Estimates, from a fitted model

Columns: ML-estimated band gap [eV]; ML-estimated bulk modulus K [GPa]; ML-estimated thermal conductivity k [W m⁻¹ K⁻¹]
GaPrSe$_{3}$ is 1.70, 58, 0.89
Sb$_{5}$NO$_{10}$ is 3.18, 79, 2.16
K$_{2}$SrCr$_{2}$O$_{8}$ is 2.65, 42, 1.88
ordered Al$_{0.2}$In$_{0.8}$Sb is 0.55, 49, 4.87
BaLa$_{2}$Te$_{4}$ is 1.48, 40, 0.91
SnGe$_{2}$O$_{6}$ is 4.11, 200, 29.0
AgTbSe$_{2}$ is 1.69, 56, 0.89
HoMg$_{3}$As$_{3}$ is 1.18, 56, 3.39